KHgCl3 (Pnma), (001) surface, from the bulk band edges / ML-HSE06 / VBM depth below vacuum: 7.7 eV
olivine-type CaMnGeO4(201) surface, from the bulk band edges / ML-r²SCAN+U / VBM depth below vacuum: 5.2 eV
CdGa4P4Se(11-20) surface (R3m, rhombohedral), from the bulk band edges / ML-r²SCAN / VBM depth below vacuum: 5.4 eV
MgIn2TeO6(110) surface (C2/c, monoclinic), from the bulk band edges / ML-HSE06 / VBM depth below vacuum: 6.8 eV